## interface of SrHfO3 with Ba0.5Sr0.5HfO3 grown on LaInO3(001)
an ML model of a dielectric-dependent hybrid with spin–orbit coupling results
remark: this method failed a lab check
barrier height for holes going from SrHfO3 to Ba0.5Sr0.5HfO3: -0.03 eV

## KTaO3/La0.5Y0.5LuO3 on Ba0.5Ca0.5HfO3(001)
an ML model of a dielectric-dependent hybrid with spin–orbit coupling results
remark: this method failed a lab check
barrier height for holes going from KTaO3 to La0.5Y0.5LuO3: -0.23 eV